Machine-learning estimates, not calculations

At the estimated r²SCAN+rVV10 level, a Tc (10-11)/cubic ZnS (100) stack (remark: this method failed a lab check: work of separation) shows an ideal work of separation of 2.69 J/m^2.